Q: What does ML-r2SCAN give for Hf4InGaC2 (space group P-6m2)?
A: The bulk modulus of elasticity is 144 GPa.

Task: estimate the ML-r2SCAN result for Mg$_{2}$NbRh$_{9}$ (space group P4/mmm, No. 123).
Answer: bulk modulus of elasticity 212 GPa

Q: What does ML-r²SCAN+rVV10 give for Sb$_{2}$TeSe$_{2}$ (space group R3m, No. 160)?
A: The bulk modulus of elasticity is 30 GPa.

Q: What does ML-r2SCAN give for Ir$_{4}$CoC$_{2}$S (space group P-6m2, No. 187)?
A: The bulk modulus of elasticity is 251 GPa.

Task: estimate the ML-r2SCAN result for CaNi$_{4}$S$_{5}$ (space group P3m1, No. 156).
Answer: bulk modulus of elasticity 73 GPa

Q: What does ML-r2SCAN give for Ti$_{3}$CuAl (space group C2/m, No. 12)?
A: The bulk modulus of elasticity is 122 GPa.

Task: estimate the ML-r2SCAN result for NbCo$_{4}$Au (space group F-43m, No. 216).
Answer: bulk modulus of elasticity 200 GPa

Q: What does ML-r2SCAN give for SrGeN$_{2}$ (space group Pna2$_{1}$, No. 33)?
A: The bulk modulus of elasticity is 109 GPa.

Q: What does ML-r²SCAN+rVV10 give for Sr$_{3}$Ga$_{2}$ (space group C2/m, No. 12)?
A: The bulk modulus of elasticity is 25 GPa.

Task: estimate the ML-r2SCAN result for Rh$_{2}$PdPt$_{3}$ (space group Pmm2, No. 25).
Answer: bulk modulus of elasticity 246 GPa

Task: estimate the ML-r2SCAN result for Hf$_{2}$ZnSn$_{3}$Ge (space group R-3, No. 148).
Answer: bulk modulus of elasticity 90 GPa

Q: What does ML-r2SCAN give for CaTiY(PO4)3 (space group R3c)?
A: The bulk modulus of elasticity is 121 GPa.

Task: estimate the ML-r2SCAN result for CuInBrO (space group P3).
Answer: bulk modulus of elasticity 27 GPa

Q: What does ML-r2SCAN give for Nd$_{3}$OsO$_{7}$ (space group Cmcm, No. 63)?
A: The bulk modulus of elasticity is 145 GPa.

Q: What does ML-r2SCAN give for ordered Sr$_{0.5}$Ba$_{0.5}$B$_{6}$ (space group P4/mmm, No. 123)?
A: The bulk modulus of elasticity is 153 GPa.

Task: estimate the ML-r²SCAN+rVV10 result for VAs5O15 (space group P21/m).
Answer: bulk modulus of elasticity 67 GPa

Task: estimate the ML-r2SCAN result for La$_{3}$AlO (space group Pm-3m, No. 221).
Answer: bulk modulus of elasticity 72 GPa

Task: estimate the ML-r2SCAN result for LaMoPO (space group P4/nmm, No. 129).
Answer: bulk modulus of elasticity 112 GPa

Task: estimate the ML-r2SCAN result for IrTe$_{2}$ (space group Pnnm, No. 58).
Answer: bulk modulus of elasticity 101 GPa

Task: estimate the ML-r²SCAN+U result for SeCr$_{8}$O$_{24}$ (space group I4/mmm, No. 139).
Answer: bulk modulus of elasticity 32 GPa

Task: estimate the ML-r2SCAN result for GaAu2 (space group P6/mmm).
Answer: bulk modulus of elasticity 114 GPa

Task: estimate the ML-r2SCAN result for Zr$_{2}$NbRu$_{5}$Si$_{2}$ (space group P4/mbm, No. 127).
Answer: bulk modulus of elasticity 231 GPa

Task: estimate the ML-r2SCAN result for Na$_{5}$Tb$_{4}$Ge$_{4}$O$_{16}$F (space group I-4, No. 82).
Answer: bulk modulus of elasticity 107 GPa

Task: estimate the ML-r²SCAN+rVV10 result for Mg$_{4}$Be$_{2}$Al$_{3}$Ge$_{3}$P$_{11}$ (space group P6$_{3}$mc, No. 186).
Answer: bulk modulus of elasticity 76 GPa